# Approximate values from a learned model for possibly hypothetical materials

Compound	Space group	System	Method	Remark	Donor ionization energy (0/+) [eV]
SrBe₂N₂	I4/mcm	O_N defect	ML-HSE06	further charges may be stable	0.02